Surrogate-model predictions

surrogate r2SCAN+rVV10 run on P2₁/m Ir₄Si₅(10-1) deposited on P-62m Pd₂Si(10-10) finished: work of separation = 3.41 J/m²
surrogate r2SCAN+rVV10 run on Fm-3m Co₂MnGe(110) deposited on Pmc2₁ InGaN₂(100) [wurtzite (11-20)] (remark: this method failed a lab check: work of separation) finished: work of separation = 2.41 J/m²
surrogate r2SCAN+rVV10 run on I-42m V3S(110) on R-3 SbI3(0001) (remark: this method failed a lab check: work of separation) finished: work of separation = 0.95 J/m²
surrogate r2SCAN+rVV10 run on R-3m TlErS₂(0001) deposited on P-42₁m BaS₃(001) finished: work of separation = 0.22 J/m²